Surrogate-model predictions

{"formula": "wurtzite ZnO", "case": "substitutional In on the Zn site in the first coordination shell of Mg occupying one Zn site", "xc": "ML-predicted HSE06", "binding energy (positive if they attract) (In_Zn(+1) + Mg_Zn(0) → In_Zn–Mg_Zn(+1)) [eV]": -0.01}
{"formula": "polar orthorhombic HfO2", "case": "Ti_Hf substitutional defect in the first coordination shell of Se at a site normally held by O", "xc": "estimated HSE06", "association energy for Se_O(+6) + Ti_Hf(0) → Se_O–Ti_Hf(+6) [eV]": 1.44}
{"formula": "zinc-blende GaP", "sg": "F-43m", "case": "vacancy of P next to interstitial F", "xc": "ML-HSE06", "binding energy (positive if they attract) (v_P(-1) + F_i(-1) → v_P–F_i(-2)) [eV]": 0.83}
{"formula": "zinc-blende SiC", "case": "B at a C site paired with Cl at a C site", "xc": "estimated HSE06", "binding energy (positive if they attract) (between neutral defects) [eV]": 2.37}
{"formula": "wurtzite AlN", "case": "Li_Al-Ni_i complex", "xc": "surrogate HSE06", "binding energy (Fermi level at the conduction band's bottom) [eV]": 0.68}
{"formula": "cubic diamond (C)", "case": "Ag on C's site next to interstitial Cl", "xc": "ML-estimated HSE06", "binding energy (positive if they attract) (Fermi level at mid-gap) [eV]": 4.19}
{"formula": "monoclinic ZrO2", "case": "1NN complex of the In_Zr substitutional defect with the Sr-on-Zr substitution", "xc": "surrogate HSE06", "binding energy of the -3 complex [eV]": -0.23}
{"formula": "bixbyite In2O3", "case": "sulfur substituting for oxygen beside a Ba_In substitution", "xc": "surrogate HSE06", "stabilization energy of the pair in Ba_In(-1) + S_O(+6) → Ba_In–S_O(+5) [eV]": 3.38}